Machine-learning estimates, not calculations

Within ML-r2SCAN+rVV10, the interface between V(110) and B-terminated Mo2B(001) (remark: this method has passed no lab check, and failed one on pairs that react) is found to have a W_sep of 5.7 J/m2.
Within ML-r2SCAN+rVV10, AlB2-type YSi2(10-10) deposited on orthorhombic FeAl3Si2(110) is found to have a W_sep of 1.9 J/m2.
F-43m InSb(110) on Pm-3m KMgF3(100) was studied in ML-r2SCAN+rVV10, where its W_sep equals 0.2 J/m2.
Within ML-r2SCAN+rVV10, orthorhombic Li2PdO2(001) deposited on tetragonal SrTiN2(001) is found to have a W_sep of 1.5 J/m2.
Within ML-r2SCAN+rVV10, cubic CdTe(100) deposited on cubic SrS(100) is found to have a W_sep of 0.4 J/m2.
Within ML-r2SCAN+rVV10, tetragonal InGaSb2(100) [zincblende (110)] deposited on rhombohedral SrCN2(01-12) is found to have a W_sep of 0.4 J/m2.
Within ML-r2SCAN+rVV10, MoSi2-type TaNi2(112) deposited on orthorhombic GeS(100) (remark: this method failed a lab check: work of separation) is found to have a W_sep of 2.2 J/m2.
trigonal SiTe2(01-11) deposited on bcc Nb(110) was studied in ML-r2SCAN+rVV10, where its W_sep equals 2.9 J/m2.